Sc2C(0001)/Rb2HgO2(001) interface / ML-r²SCAN+rVV10 with HSE06 band edges (remark: this method failed a lab check) / Schottky barrier Φ_n: 2.20 eV
NiB(010)/HoAuSn(110) interface / ML-r²SCAN+rVV10 with HSE06 band edges (remark: this method failed a lab check; 4f levels left out) / Schottky barrier Φ_n: 0.11 eV
Pd(110)/CuGaS2(110) interface / ML-r²SCAN+rVV10 with HSE06 band edges (remark: this method failed a lab check) / Schottky barrier Φ_n: 1.20 eV
PdAs2(111)/Sb2Se3(100) interface / ML-r²SCAN+rVV10 with HSE06 band edges (remark: this method failed a lab check) / Schottky barrier Φ_n: 0.45 eV
P6/mmm YGa2(0001) on Cmcm Ca3VN3(010) / ML-r²SCAN+rVV10 with HSE06 band edges (remark: this method failed a lab check) / Schottky barrier Φ_n: 0.61 eV
Mg(0001)/SeO2(100) interface / ML-r²SCAN+rVV10 with HSE06 band edges (remark: this method failed a lab check) / Schottky barrier Φ_n: 1.81 eV
Al(100)/Li3Sb(100) interface / ML-r²SCAN+rVV10 with HSE06 band edges (remark: this method failed a lab check) / Schottky barrier Φ_n: 0.76 eV
Au(111)/Sc4C3(110) interface / ML-r²SCAN+rVV10 with HSE06 band edges (remark: this method failed a lab check) / Schottky barrier Φ_n: 1.01 eV
P41212 Ti5Si4(001) on R-3m Sb2Te3(0001) / ML-r²SCAN+rVV10 with HSE06 band edges (remark: this method failed a lab check) / Schottky barrier Φ_n: -0.07 eV
P6/mmm YSi2(10-10) on Pmmm KAuO2(010) / ML-r²SCAN+rVV10 with HSE06 band edges (remark: this method failed a lab check) / Schottky barrier Φ_n: 1.85 eV
Pt(110)/PbS(100) interface / ML-r²SCAN+rVV10 with HSE06 band edges (remark: this method failed a lab check) / Schottky barrier Φ_n: 0.09 eV
ZrAl3(001)/BaNiF6(11-20) interface / ML-r²SCAN+rVV10 with HSE06 band edges (remark: this method failed a lab check) / Schottky barrier Φ_n: 0.48 eV
Zr2Ni(110)/ZnSb(100) interface / ML-r²SCAN+rVV10 with HSE06 band edges (remark: this method failed a lab check) / Schottky barrier Φ_n: 0.49 eV
Cu(110)/Ca3PN(110) interface / ML-r²SCAN+rVV10 with HSE06 band edges (remark: this method failed a lab check) / Schottky barrier Φ_n: 1.16 eV
ZrMo2(111)/monoclinic HfZrO4(102) [ferroelectric hafnia (210)] interface / ML-r²SCAN+rVV10 with HSE06 band edges (remark: this method failed a lab check) / Schottky barrier Φ_n: 1.34 eV
Fm-3m TiN(100) on P63/mmc MgMoN2(0001), fit 3 / ML-r²SCAN+rVV10 with HSE06 band edges (remark: this method failed a lab check) / Schottky barrier Φ_n: 1.50 eV
Co2AlSi2(01-11)/As2SO6(001) interface / ML-r²SCAN+rVV10 with HSE06 band edges (remark: this method failed a lab check) / Schottky barrier Φ_n: 2.43 eV
LaCd(110)/GaP(110) interface / ML-r²SCAN+rVV10 with HSE06 band edges (remark: this method failed a lab check) / Schottky barrier Φ_n: 1.08 eV
Fm-3m Ir(111) on P42/mnm MgF2(100) / ML-r²SCAN+rVV10 with HSE06 band edges (remark: this method failed a lab check) / Schottky barrier Φ_n: 3.52 eV
Pb(111)/MgS(100) interface / ML-r²SCAN+rVV10 with HSE06 band edges (remark: this method failed a lab check) / Schottky barrier Φ_n: 1.45 eV
Nb(110)/Bi2Se3O10(110) interface / ML-r²SCAN+rVV10 with HSE06 band edges (remark: this method failed a lab check) / Schottky barrier Φ_n: 1.52 eV
Ta2Si(112)/trigonal SiSe2(0001) interface / ML-r²SCAN+rVV10 with HSE06 band edges (remark: this method failed a lab check) / Schottky barrier Φ_n: 0.35 eV
Mo2C(010)/Ag2BaS2(0001) interface / ML-r²SCAN+rVV10 with HSE06 band edges (remark: this method failed a lab check) / Schottky barrier Φ_n: 0.03 eV
PrMg(111)/SnSe(010) (Cmcm) interface / ML-r²SCAN+rVV10 with HSE06 band edges (remark: this method failed a lab check; 4f levels left out) / Schottky barrier Φ_n: -0.10 eV